compound & space group & system & theory & remark & result \\
\hline
Sr8RhAg2 & C2/m, no. 12 & (110) facet & ML-r2SCAN & - & surface energy σ 0.40 J/m2 \\
LuPaMn2In2Pb3 & Amm2, no. 38 & - & ML-r2SCAN & - & shear modulus 24.4 GPa \\
InGa8Ir2Pd & I41/acd, no. 142 & Ir–Ga antisite pair, charge: 0 & ML-r2SCAN & - & site-exchange energy for two neighboring atoms 1.76 eV \\
c-BN (110) with a ZrW2 overlayer & - & - & ML-r²SCAN with HSE06 band edges & this method failed a lab check & Schottky barrier Φ_n 3.19 eV \\
Ag2SeO4 & P-1 & interstitial Se, in the growth that favours it most & ML-r²SCAN with HSE06 band edges & further charges may be stable & formation energy for E_F in the middle of the band gap 2.59 eV \\
NiSi2 (110)/single-layer GeS & - & - & ML-r²SCAN+rVV10 with HSE06 band edges & this method failed a lab check & Schottky barrier Φ_n 1.22 eV \\
amorphous Si19.6La13.9Al5O49.2N12.3 & - & - & ML-HSE06 & a learned potential made the glass & predicted bandgap with tail states 4.52 eV \\
ScVO2(SeO3)2 & P21/c, no. 14 & N replacing O, at the chemical potential limit most favorable to the defect & ML-r²SCAN with HSE06 band edges & further charges may be stable & formation energy for E_F in the middle of the band gap 3.85 eV \\